Surrogate-model predictions for known or invented materials.

Ir2O12W3 (Cmm2, orthorhombic), (001) slab
functional: an ML model of the study of adsorption in HSE06+D4 (starting from r²SCAN's structures)
adsorption energy of H by HSE06+D4: -1.54 eV